1. Ga3Ge (space group Amm2, No. 38): ML-r2SCAN bulk resistivity at room temperature 13 μΩ·cm
2. Cd2Ti3O8 (space group C2/m): ML-r2SCAN ion-clamped dielectric constant 5.1
3. BaMg3InCuS6 (space group P-1, No. 2), temperature: 300: ML-r²SCAN+rVV10 direction-averaged phonon thermal conductivity of the isotopically pure crystal at 300 K from the Boltzmann transport equation with r2SCAN 1.1 W/m-K
4. film of Pm-3m Ti3AlN (100) on Fm-3m PbSe (100): ML-r²SCAN+rVV10 with HSE06 band edges (remark: this method failed a lab check) n-type Schottky barrier -0.3 eV
5. Ru2Be2Al (space group P4/mbm, No. 127): ML-r2SCAN mean linear CTE at 300 K 7 ppm/K
6. Ba3Ge2Zn2 (space group Immm): ML-r2SCAN plasma frequency 2.0 eV
7. Hf2N2S (space group P-3m1, No. 164), silicon-on-hafnium substitution: ML-HSE06 (remark: further charges may be stable) (0/-1) level relative to the valence band maximum 2.0 eV
8. Ba2IrCuAl4 (space group Amm2, No. 38): ML-r2SCAN plasma frequency 3.4 eV